Values estimated by a neural network for materials that may not exist

[ML-r2SCAN+rVV10] Lu2BC [No. 139]: elastic constant (C44) = 55.6 GPa
[ML-r²SCAN] LaTl [No. 221]: elastic constant (C44) = 30.3 GPa
[ML-r2SCAN+rVV10] C12H24Cl2Pt6P3Zn [No. 146]: elastic constant (C44) = 11.6 GPa
[ML-r²SCAN] Hg3OCl4 [No. 198]: elastic constant (C44) = 7.2 GPa
[ML-r²SCAN] ThCoIrIn [No. 216]: elastic constant (C44) = 47.8 GPa
[ML-r²SCAN] Mn7GaN2 [No. 225]: elastic constant (C44) = 75.4 GPa
[ML-r²SCAN] Sr2WC3 [Immm]: elastic constant (C44) = 35.2 GPa
[ML-r²SCAN] Ag5Mg [Cmmm]: elastic constant (C44) = 47.0 GPa
[ML-r²SCAN] Sc4PdMg2Ga [No. 166]: elastic constant (C44) = 31.1 GPa
[ML-r²SCAN] CsYbP2S6 [No. 2]: elastic constant (C44) = 10.7 GPa
[ML-r2SCAN+rVV10] Bi4SnTe7 [No. 164]: elastic constant (C44) = 21.4 GPa
[ML-r²SCAN] V4Sc23 [No. 194]: elastic constant (C44) = 31.6 GPa
[ML-r²SCAN] BaCaLaBiO6 [No. 2]: elastic constant (C44) = 53.0 GPa
[ML-r²SCAN] Ba2Pd4Zn3As [No. 115]: elastic constant (C44) = 26.7 GPa
[ML-r²SCAN] YNi2Co [P63/mmc]: elastic constant (C44) = 40.1 GPa
[ML-r²SCAN] Zr3Mn6Nb13Al24Pt2 [No. 156]: elastic constant (C44) = 84.6 GPa
[ML-r²SCAN] BaCa24La3Zn2 [No. 99]: elastic constant (C44) = 15.1 GPa
[ML-r²SCAN] YAu2ZnGa2 [No. 164]: elastic constant (C44) = 18.7 GPa
[ML-r²SCAN] Ba9Cr2Ge3WO21 [Immm]: elastic constant (C44) = 63.5 GPa
[ML-r²SCAN] Sc4Ni3Rh [P4/mmm]: elastic constant (C44) = 50.4 GPa
[ML-r²SCAN] Nb6SnP3C2 [No. 38]: elastic constant (C44) = 114.5 GPa
[ML-r²SCAN] CCuAs [P4/nmm]: elastic constant (C44) = 22.7 GPa
[ML-r²SCAN] Mg2GeAg6 [No. 164]: elastic constant (C44) = 18.1 GPa
[ML-r²SCAN] BaPdZn2Ge [No. 44]: elastic constant (C44) = 30.1 GPa